Machine-learned estimates follow: all values approximate what the named method would give, and none is a calculation or measurement. Some random noise has been added.

Going by ML-estimated r²SCAN, the interfacial work of separation for ThO2 (111) coated with Co (0001), with boron at a dose of 6.3e14 cm^-2 at the boundary (remark: not checked against measurements) should be about 2.04 J/m².
Applied to the V(Si)-Nb(Si) complex in zinc-blende Si₀.₅Ge₀.₅ (ordered alloy phase), ML-estimated HSE gives the complex binding energy for neutral pair from neutral constituents (energy cost of separating the pair) as 3.0 eV.
Note that the ML-estimated r²SCAN relaxed work of separation (cost per unit area of detaching the film, with the impurity on the more favourable face) for the Ag (111)/NiSi2 (111) stack with an amount of sulfur equivalent to 0.57 ML between the layers (remark: not checked against measurements) is 0.6 J/m².
The bulk-to-interface transfer energy (dopant energy at the best interface site minus that in the semiconductor) obtained with ML-estimated r²SCAN for an interface between Mo3Si and Si (111) containing nitrogen occupying one Si site (remark: an idealized interface) is about -1.86 eV.
The ML-estimated r²SCAN data give the dopant segregation energy (positive if the dopant prefers the semiconductor interior to every interface site) for a single iron interstitial at the boundary between Si (001) and a film of Sc0.9Al0.1O1.5 (remark: an idealized interface; a learned potential made the glass) as -0.7 eV.
Applied to a vacancy of N next to Y on N's site in Si2N2O (Cmc21), ML-estimated HSE gives the binding energy (positive if they attract) (between neutral defects) as 1.98 eV.
Result for one iron atom in an interstitial position at the boundary between Si (110) and a film of TaNi2Ga (remark: an idealized interface), ML-estimated r²SCAN level, segregation energy: -1.90 eV.
